Estimates for ideal, clean interfaces

crystal, theory, remark, result
SiO2 (001) (I-42d)/ZnP2 (001) stack, ML-estimated r2SCAN+rVV10, -, work of separation (WoS) 1.83 J m-2
Li2PdO2 (001)/Cu2GeS3 (010) stack, ML-estimated r2SCAN+rVV10, -, work of separation (WoS) 0.63 J m-2
ZrSe2 (0001)/zinc-blende BN (110) stack, ML-estimated r2SCAN+rVV10, -, work of separation (WoS) 0.29 J m-2
CeO2 (110)/Ni (001) interface, ML-estimated r2SCAN+rVV10, this method failed a lab check: a work of adhesion's change between two substrates, interfacial cleavage energy 1.93 J m-2
Fm-3m Co2MnGe(100) on P6/mmm LaCu2(10-11), ML-estimated r2SCAN+rVV10, -, work of separation (WoS) 3.31 J m-2
β-Co (111)/tetragonal GeO2 (100) stack, ML-estimated r2SCAN+rVV10, this method failed a lab check: work of separation, work of separation (WoS) 1.29 J m-2
ZrSiS (001)/YNi2 (100) stack, ML-estimated r2SCAN+rVV10, -, work of separation (WoS) 2.13 J m-2
CoAl (100)/HoS (100) stack, ML-estimated r2SCAN+rVV10, -, work of separation (WoS) 3.08 J m-2
VIr3 (110)/Cu2S (100) stack, ML-estimated r2SCAN+rVV10, this method failed a lab check: work of separation, work of separation (WoS) 2.43 J m-2
Re (0001)/Ba2ZnAs2 (010) stack, ML-estimated r2SCAN+rVV10, this method failed a lab check: work of separation, work of separation (WoS) 1.38 J m-2
Ni(001) on TiSi2(010) (C49 structure), ML-estimated r2SCAN+rVV10, "this method has passed no lab check, and failed one on pairs that react", interfacial cleavage energy 4.34 J m-2
InTe (110)/LaMg2 (111) stack, ML-estimated r2SCAN+rVV10, -, work of separation (WoS) 1.88 J m-2
Zr (10-10)/ZrPtGe (001) stack, ML-estimated r2SCAN+rVV10, -, work of separation (WoS) 3.87 J m-2
LaZn (110)/Mg2Si (110) stack, ML-estimated r2SCAN+rVV10, this method failed a lab check: work of separation, work of separation (WoS) 1.71 J m-2
Nb (111)/WN (10-12) stack, ML-estimated r2SCAN+rVV10, -, work of separation (WoS) 5.13 J m-2
CaS (100)/AgInSe2 (101) stack, ML-estimated r2SCAN+rVV10, -, work of separation (WoS) 0.4 J m-2
Fm-3m Cu(100) on P63/mmc Nb4AlC3(0001), ML-estimated r2SCAN+rVV10, -, work of separation (WoS) 3.97 J m-2
zinc blende-type SiC (110)/Rh (001) interface, ML-estimated r2SCAN+rVV10, this method failed its lab check, interfacial cleavage energy 4.21 J m-2
Pm-3m TiIr3(110) on I4/m Nb5Te4(110), ML-estimated r2SCAN+rVV10, -, work of separation (WoS) 2.68 J m-2
PrHg (110)/rhombohedral MoS2 (0001) stack, ML-estimated r2SCAN+rVV10, this method failed a lab check: work of separation, work of separation (WoS) 1.08 J m-2
Ti2C (110)/LaOBr (001) stack, ML-estimated r2SCAN+rVV10, this method failed a lab check: work of separation, work of separation (WoS) 0.69 J m-2
PrCd (111)/NbSi2 (10-11) stack, ML-estimated r2SCAN+rVV10, -, work of separation (WoS) 2.73 J m-2
LaCu2 (10-11)/Ag (110) stack, ML-estimated r2SCAN+rVV10, -, work of separation (WoS) 2.23 J m-2
P63/mmc Ti2AlN(10-10) on Cmcm YSi(111), ML-estimated r2SCAN+rVV10, -, work of separation (WoS) 1.53 J m-2
YTaO4 (010)/trigonal La2O3 (0001) stack, ML-estimated r2SCAN+rVV10, -, work of separation (WoS) 1.36 J m-2
LaMg (111)/cubic ZrO2 (110) stack, ML-estimated r2SCAN+rVV10, this method failed a lab check: work of separation, work of separation (WoS) 1.81 J m-2
Al-terminated V2AlC (0001)/Pt3Sn (111) interface, ML-estimated r2SCAN+rVV10, "this method has passed no lab check, and failed one on pairs that react", interfacial cleavage energy 4.08 J m-2
R-3m KErS2(10-11) on P42/mnm MgF2(100), ML-estimated r2SCAN+rVV10, -, work of separation (WoS) 0.45 J m-2
CaZn2As2 (10-11)/CaI2 (0001) stack, ML-estimated r2SCAN+rVV10, -, work of separation (WoS) 0.22 J m-2
cubic GeTe (110)/RuSb2 (010) stack, ML-estimated r2SCAN+rVV10, -, work of separation (WoS) 0.93 J m-2
A15 W (111)/YH2 (111) stack, ML-estimated r2SCAN+rVV10, -, work of separation (WoS) 3.17 J m-2
Fm-3m Ag(111) on P63/mmc Ti3AlC2(0001), ML-estimated r2SCAN+rVV10, -, work of separation (WoS) 3.27 J m-2